Machine-learning estimates

Calculations on the Cs2 O12 Te3 U1 (10-11) surface (R-3m) with ML-DFT (r2SCAN) yield a WF of 4.36 eV.

Calculations on the Mg2 Ni2 Sr1 (102) surface (I4/mmm) with ML-DFT (r2SCAN) yield a WF of 3.06 eV.

With ML-r2SCAN+rVV10, we obtain for the Fe8 Ge4 Hf3 Ta2 (101) surface (P4/mmm) a WF of 4.15 eV.

Calculations on the In1 Mg3 P1 (221) surface (Pm-3m) with ML-DFT (PBEsol) yield a WF of 3.67 eV.

With ML-r2SCAN+rVV10, we obtain for the Cr4 Ni4 Sr1 (110) surface (I4/m) a WF of 2.56 eV.

Calculations on the Ge1 Rh1 Y2 (10-2) surface (P21/m) with ML-DFT (PBEsol) yield a WF of 3.33 eV.

With ML-DFT (r2SCAN), we obtain for the In4 Sc2 Sn1 Ta3 W2 (110) surface (P2/m) a WF of 4.17 eV.

With ML-DFT (r2SCAN), we obtain for the Ag7 In1 Mg3 Zn3 (10-14) surface (R3m) a WF of 4.09 eV.

With ML-r2SCAN+rVV10, we obtain for the In1 Si2 (041) surface (Cmce) a WF of 4.43 eV.

With ML-DFT (r2SCAN), we obtain for the C1 Si9 Y15 (20-23) surface (P63mc) a WF of 3.15 eV.

With ML-r2SCAN+rVV10, we obtain for the (10-10) surface of CuAuAl (P63/mmc) a WF of 4.72 eV.

Calculations on the Ga4 Ta1 Zr1 (001) surface (Pmma) with ML-DFT (r2SCAN) yield a WF of 4.20 eV.

With ML-DFT (r2SCAN), we obtain for the Ir3 P2 Pd1 (110) surface (I41md) a WF of 5.09 eV.

With ML-r2SCAN+rVV10, we obtain for the Ge2 Sn1 Te3 (103) surface (Immm) a WF of 4.32 eV.

Calculations on the Co2 Os1 (001) surface (P4/mmm) with ML-r2SCAN+rVV10 yield a WF of 4.54 eV.

Calculations on the Hf1 S1 Zr1 (111) surface (C2/m) with ML-DFT (r2SCAN) yield a WF of 3.41 eV.